Estimated by a model fitted to DFT

Within ML-predicted r2SCAN+rVV10, Fm-3m Na2S(110) on P42/mnm SnO2(100) is found to have a work of separation of 1.06 J m⁻². Within ML-predicted r2SCAN+rVV10, Ta2C(0001)/Rh(111) is found to have a work of separation of 6.29 J m⁻². Within ML-predicted r2SCAN+rVV10, BaSnO3(100)/YCuO2(11-20) is found to have a work of separation of 1.75 J m⁻². Within ML-predicted r2SCAN+rVV10, VNi3(001)/ScTaO4(110) (remark: this method failed a lab check: work of separation) is found to have a work of separation of 1.77 J m⁻². AgAlS2(101)/ScF3(110) was studied in ML-predicted r2SCAN+rVV10, where its work of separation equals 1.04 J m⁻². Cu3NbSe4(100)/CaS(100) was studied in ML-predicted r2SCAN+rVV10, where its work of separation equals 0.84 J m⁻². Ru(0001)/RbYS2(0001) was studied in ML-predicted r2SCAN+rVV10 (remark: this method failed a lab check: work of separation), where its work of separation equals 0.36 J m⁻². Sn(101)/Bi(01-12) was studied in ML-predicted r2SCAN+rVV10, where its work of separation equals 0.82 J m⁻². Fm-3m Rb2PbCl6(110) on P-4m2 InGaAs2(100) [zincblende (110)] was studied in ML-predicted r2SCAN+rVV10, where its work of separation equals 0.78 J m⁻². FeB(210)/IrGe4(10-10) was studied in ML-predicted r2SCAN+rVV10, where its work of separation equals 2.27 J m⁻². Within ML-predicted r2SCAN+rVV10, Ti5Te4(110)/TlInS2(10-10) (remark: this method failed a lab check: work of separation) is found to have a work of separation of 0.59 J m⁻². Within ML-predicted r2SCAN+rVV10, NbIr3(100)/ZrTe(11-20) is found to have a work of separation of 3.39 J m⁻². Cmcm LaRh(010) on C2/c ZrMo2O8(001) was studied in ML-predicted r2SCAN+rVV10 (remark: this method failed a lab check: work of separation), where its work of separation equals 1.8 J m⁻². TiRu(111)/BaF2(111) was studied in ML-predicted r2SCAN+rVV10 (remark: this method failed a lab check: work of separation), where its work of separation equals 1.7 J m⁻². Bi4Se3(0001)/trigonal SiO2(10-10) was studied in ML-predicted r2SCAN+rVV10 (remark: this method failed a lab check: work of separation), where its work of separation equals 1.07 J m⁻². NiSi2(111)/Pd3Sn(111) was studied in ML-predicted r2SCAN+rVV10, where its work of separation equals 2.68 J m⁻².